formula & space group & theory & shear modulus of elasticity [GPa] \\
\hline
CsPd15B2S2 & C2 & ML-DFT (r2SCAN) & 25.5 \\
Li3Ga(O2)3 & P6322 & ML-r²SCAN+U & 48.8 \\
La3Mg4Nb6 & Cm & ML-DFT (r2SCAN) & 21.8 \\
VN3 & Cmcm & ML-r²SCAN+D4 & 74 \\